| compound | space group | theory | interband ε2 (0.75 eV) |
|---|---|---|---|
| Zn$_2$PdHf | F-43m, cubic | ML-r²SCAN | 15 |
| Sr$_2$Ge$_3$CuZn$_4$ | P-4m2, tetragonal | ML-r²SCAN | 24 |
| Sn$_3$ZnTe$_4$ | P4/mmm, tetragonal | ML-r²SCAN+rVV10 | 24 |
| In$_3$Ba$_4$Ge$_5$ | P-6m2, hexagonal | ML-r²SCAN | 15 |
| Zn$_6$Pd$_6$Ti | Immm, orthorhombic | ML-r²SCAN | 59 |
| V3Ni5 | Cmmm | ML-r²SCAN | 60 |
| Zr$_2$Sc$_2$N$_3$ | Pbcm, orthorhombic | ML-r²SCAN | 33 |
| Sn$_5$Ag$_2$K$_2$ | Cmcm, orthorhombic | ML-r²SCAN+rVV10 | 31 |
| BiPtK | R3, rhombohedral | ML-r²SCAN+rVV10 | 28 |
| Ba$_2$Al$_3$P$_4$Rh$_2$Au$_2$ | R-3m, rhombohedral | ML-r²SCAN | 19 |
| Rh$_5$NiMg$_2$B$_2$ | P4/mbm, tetragonal | ML-r²SCAN | 48 |
| Rh$_3$MoAl$_2$ | P4/mmm, tetragonal | ML-r²SCAN | 30 |
| HfLu6Ge | P21212 | ML-r²SCAN | 41 |
| AuHg$_3$AgCu$_4$In$_3$Sc$_6$ | P3m1, trigonal | ML-r²SCAN | 37 |
| ZnIr$_3$Si$_2$ | Pmma, orthorhombic | ML-r²SCAN | 26 |
| Al$_5$Pt$_5$La$_2$ | Pmmm, orthorhombic | ML-r²SCAN | 46 |